ML-DFT (r2SCAN) gives Y3ScAg2 (P4/mmm) a bulk elastic modulus of 59 GPa.
ML-r2SCAN+rVV10 gives the (112) surface of CaY4Sb5 (Immm) a surface energy per unit area of 0.81 J/m^2.
ML-r2SCAN+U gives the Co_Pt–Pt_Co double antisite in CoPtO2 (R-3m) (charge: 0) an antisite pair formation energy (nearby sites) of 3.35 eV.
ML-HSE06 with spin–orbit coupling gives the Al0.8125Ga0.1875As0.875P0.125–In0.125Ga0.875As0.8125P0.1875 heterointerface grown on AlAs0.75Sb0.25(001) (remark: this method failed a lab check) a CBO (In0.125Ga0.875As0.8125P0.1875 − Al0.8125Ga0.1875As0.875P0.125) of -0.30 eV.
ML-DFT (r2SCAN) predicts that Ta11Zn6Co3Pt(111) (Fm-3m) has a vacuum work function of 4.20 eV.
ML-r2SCAN+rVV10 gives bilayer CoC2N2Te2 (remark: this method failed a lab check) a separation work of 0.247 J/m^2.
ML-DFT (r2SCAN) predicts that a neutral Ir vacancy in CaIrSi3 (I4mm) (Ir-rich) has a ΔEf of 3.70 eV.
ML-r2SCAN+rVV10 gives La3YSe6(14-50) (R-3) a surface energy per unit area of 0.69 J/m^2.
ML-hybrid DFT (HSE06) gives Ca2MgH6 (P-3m1) a high-frequency dielectric constant of 4.34.
ML-r2SCAN+rVV10 with HSE06 band edges gives a Sn monovacancy in ScMgRhSn (F-43m) (in the growth that favours it most) (remark: further charges may be stable) a defect formation energy at mid-gap of 0.86 eV.
ML-r2SCAN+rVV10 with HSE06 band edges gives P6/mmm NbAu2(10-11) on Fm-3m KCl(100) (remark: this method failed a lab check) an Ec − EF at the interface of 2.18 eV.
ML-r2SCAN+rVV10 predicts that Cs8TlInI10 (Ccc2) has a me* of 1.59 m₀.
ML-DFT (r2SCAN) predicts that Sc8In28Ag21P4Au3 (Fmmm) has an estimated electronic band gap of 0.00 eV.
ML-DFT (r2SCAN) gives Mg3WP4 (C2/c) (remark: without LO-TO splitting) a top zone-centre optical mode of 458 cm-1.
ML-r2SCAN+D3 gives amorphous As26Sb17Se57 (remark: a learned potential made the glass) a formation energy per atom of -0.08 eV/atom.
ML-hybrid DFT (HSE06) predicts that Ni2Cr2O7 (C2/m) has an estimated electronic band gap of 1.57 eV.
ML-r2SCAN+rVV10 predicts that amorphous Ge31Se51Te18 (remark: a learned potential made the glass) has a ρ of 4.50 g/cc.
ML-r2SCAN with HSE06 band edges predicts that a substitutional La impurity at the Sr site in SrTaF7 (P2_1/m) (in the growth that favours it most) (remark: further charges may be stable) has a defect formation energy at mid-gap of -2.09 eV.
ML-r2SCAN+rVV10 predicts that CaTi7Si8S24 (R3) has a formation enthalpy of -1.18 eV/atom.
ML-DFT (r2SCAN) gives ScCu24Au (I4/mmm) (remark: without LO-TO splitting) a top zone-centre optical mode of 284 cm-1.
ML-DFT (r2SCAN) predicts that V3Mo2Mn (Cmmm) has a formation enthalpy of -0.11 eV/atom.
ML-DFT (r2SCAN) predicts that a neutral S monovacancy in Ba16Sn7GeS32 (P1) (S-rich) has a ΔEf of 1.16 eV.
ML-DFT (r2SCAN) predicts that amorphous Hf0.78Zr0.19Al0.03O1.985 (remark: a learned potential made the glass) has a static dielectric constant ε0 of 19.9.
ML-r2SCAN+rVV10 gives CdTeO3(102) (Pnma) an ionization energy of 6.20 eV.
an ML model of a learned potential gives amorphous Ge14S61Te25 a ρ of 3.40 g/cc.
ML-HSE06 with spin–orbit coupling gives the GaSb0.3125P0.6875–AlP heterointerface grown on AlAs0.6875P0.3125(110) (remark: this method failed a lab check) a CBO (AlP − GaP0.6875Sb0.3125) of -0.46 eV.
an ML model of a learned potential predicts that amorphous Nd50Si35Mg15 oxide has a ρ of 4.77 g/cc.
ML-DFT (r2SCAN) gives Sc6Cu2SnMoW (Immm) a bulk elastic modulus of 98 GPa.
ML-r2SCAN+rVV10 predicts that Cmcm Ta3N5(001) on Pm-3m RbGeI3(110) (remark: this method failed a lab check) has an interface separation energy of 0.49 J/m^2.
ML-r2SCAN on a learned potential's paths predicts that Sr vacancy migration in Sr2Ti2Al (Fdd2) (path: the easiest) has a diffusion energy barrier of 0.39 eV.
ML-r2SCAN+rVV10 gives amorphous Ge48Sb13Te39 (remark: a learned potential made the glass) an E-modulus of 34.1 GPa.
ML-r2SCAN+rVV10 gives ZnIn2S4 (P2/m) (remark: without LO-TO splitting) a top zone-centre optical mode of 349 cm-1.